Machine-learning estimates, not calculations

Q: What does ML-predicted r²SCAN+rVV10 give for F-43m CuCl(110) on top of I41/amd TiO2(101)?
A: The ideal work of separation is 0.69 J/m².

Q: What does ML-predicted r²SCAN+rVV10 give for Pm-3m RbGeI3(110) on top of R3c BiFeO3(11-20)?
A: The ideal work of separation is 0.6 J/m².

Q: What does ML-predicted r²SCAN+rVV10 give for Pnma GdAlO3(001) on top of Fm-3m LiBr(110)?
A: The ideal work of separation is 1.3 J/m².

Q: What does ML-predicted r²SCAN+rVV10 give for Pnma SrNbO3(100) on top of I4/mcm Mo2B(001)?
A: The ideal work of separation is 2.54 J/m².

Q: What does ML-predicted r²SCAN+rVV10 give for P6/mmm LaZn5(0001) on P63/mmc Na3Sb(10-10) (remark: this method failed a lab check: work of separation)?
A: The ideal work of separation is 1.08 J/m².

Q: What does ML-predicted r²SCAN+rVV10 give for Fm-3m ScSe(100) on top of Fm-3m Al(100)?
A: The ideal work of separation is 1.5 J/m².

Q: What does ML-predicted r²SCAN+rVV10 give for Cmcm YGe(010) on top of Pnma Ni2Ge(101)?
A: The ideal work of separation is 2.9 J/m².

Task: estimate the ML-predicted r²SCAN+rVV10 result for Fm-3m Rb2TeCl6(100) on P4/nmm WO3(001).
Answer: ideal work of separation 0.17 J/m²

Task: estimate the ML-predicted r²SCAN+rVV10 result for Pm-3m SmRh(100) on Pnma SrRuO3(010).
Answer: ideal work of separation 4.9 J/m²

Q: What does ML-predicted r²SCAN+rVV10 give for Cmcm Hf3AlN(010) on top of I4/mmm Y2BiO2(101)?
A: The ideal work of separation is 2.31 J/m².

Q: What does ML-predicted r²SCAN+rVV10 give for I4/mmm Ca4As2O(001) on top of Fm-3m LiCl(100)?
A: The ideal work of separation is 0.4 J/m².

Task: estimate the ML-predicted r²SCAN+rVV10 result for P-6m2 WC(10-11) on top of P63/mmc Ti2GaC(0001).
Answer: ideal work of separation 5.08 J/m²

Task: estimate the ML-predicted r²SCAN+rVV10 result for I4/mcm Hf2Ge(211) on P63mc BeO(11-20) (remark: this method failed a lab check: work of separation).
Answer: ideal work of separation 0.78 J/m²

Task: estimate the ML-predicted r²SCAN+rVV10 result for P63/mmc Ti2AlN(0001) on F-43m ScPdSb(100) (remark: this method failed a lab check: work of separation).
Answer: ideal work of separation 2.84 J/m²

Task: estimate the ML-predicted r²SCAN+rVV10 result for P63/mmc Ti2GaN(0001) on top of Pm-3m ScPt(111).
Answer: ideal work of separation 3.79 J/m²

Task: estimate the ML-predicted r²SCAN+rVV10 result for Pm-3m HoMg(100) on top of Fm-3m Pd(111).
Answer: ideal work of separation 4.3 J/m²